ML-r2SCAN gives RhPt2Ga8V56 (P63mc) a bulk modulus of 176 GPa. ML-r2SCAN+rVV10 gives GeOS (P21/m) a hole mass of 1.14 m_e. ML-r2SCAN+rVV10 predicts that double-layer InSeI (remark: this method failed a lab check) has a work of separation of 0.205 J/m². ML-r2SCAN+rVV10 predicts that Al2CdCu2Se5 (Cm) (at 300 K) has an isotopically pure lattice thermal conductivity of 4.1 W/(m K). ML-r2SCAN gives CuTi4P (P4/mcc) a plasma frequency of 2.62 eV. ML-r2SCAN+rVV10 gives Ba6Sb2PSe (P21/c) a shear modulus of 11.2 GPa. an ML model of the study of adsorption in HSE06+D4 (starting from r2SCAN's structures) predicts that the (100) surface of ScAs (Fm-3m) has an adsorption energy of H by HSE06+D4 of 0.81 eV. ML-r2SCAN+rVV10 gives the (02-21) surface of Sc9Ti3O2 (P-3m1) a work function of 3.46 eV. ML-r2SCAN gives a (10-12)-oriented surface of Mn8Si4Ir3Rh9 (P63/mmc) a surface energy of 2.06 J/m2. ML-HSE06 predicts that NbLiRb2S4 (P1) has a predicted band gap of 3.14 eV. ML-r2SCAN predicts that Nb2BaLi2O7 (Pmn21) has an electronic permittivity by r2SCAN of 4.55. ML-HSE06 gives Be2CdS3 (Fdd2) a predicted band gap of 4.02 eV.